# A fitted model's guesses for possibly hypothetical materials (not calculations)

Calculations on orthorhombic CoAu<sub>2</sub> in Cmcm with ML-r2SCAN meta-GGA yield a bulk modulus of 152 GPa. With ML-r²SCAN+rVV10, we obtain for Al7Ag7B2Se7S10 in I212121 a bulk modulus of 67 GPa.